Machine-learning estimates, not calculations

{"formula": "HfZrO4", "sg": "Pc", "case": "Ta_Zr-N_i complex, an ordered alloy", "xc": "ML-estimated HSE06", "remark": "shallow levels aren't counted", "ε(+4/+3) referenced to the valence band edge [eV]": 1.28}
{"formula": "monoclinic HfO2", "sg": "P21/c", "case": "Fe on Hf's site next to Mg on Hf's site", "xc": "estimated HSE06", "remark": "shallow levels aren't counted", "ε(-3/-4) referenced to the valence band edge [eV]": 3.9}
{"formula": "HfSiO4", "sg": "I41/amd", "case": "nearest-neighbor pair of magnesium replacing a silicon atom and copper substituting for silicon", "xc": "estimated HSE06", "remark": "shallow levels aren't counted", "+2/+1 ionization level above the VBM [eV]": 0.17}
{"formula": "hexagonal La2O3", "case": "As on O's site next to Na on La's site", "xc": "ML-HSE06", "remark": "shallow levels aren't counted", "position of the +3/+1 level above the VBM [eV]": 2.25}
{"formula": "diamond cubic Si", "sg": "No. 227", "case": "Cu interstitial complexed with substitutional vanadium", "xc": "ML-predicted HSE06", "remark": "shallow levels aren't counted", "(+2/+1) charge transition level above the VBM [eV]": 0.15}
{"formula": "cubic BAs", "case": "one Si atom in place of a host B atom in the first coordination shell of Ta on the B sublattice", "xc": "ML-HSE06", "remark": "shallow levels aren't counted", "energy of the +2/+1 transition above the valence band top [eV]": 0.83}
{"formula": "2H-WS2", "sg": "P63/mmc", "case": "Ga substituting for W next to La replacing a W atom", "xc": "ML-HSE06", "remark": "shallow levels aren't counted", "-2/-3 level, VBM-referenced [eV]": 1.32}
{"formula": "α-quartz SiO2", "case": "nearest-neighbour configuration of the Be interstitial and a single C atom replacing Si", "xc": "ML-HSE06", "remark": "shallow levels aren't counted", "+2/0 ionization level above the VBM [eV]": 4.3}